Surrogate-model predictions for known or invented materials.

crystal; symmetry; theory; shear modulus G [GPa]
Y3Ti16Si5Ge7; F-43m, #216; ML-r²SCAN; 75
Ti3NiRe2; Cmmm, #65; ML-r²SCAN; 95
B-type Sm2O3; -; ML-r²SCAN; 61
Cs2NaTaTe4; I-42m, #121; ML-r2SCAN+rVV10; 6.3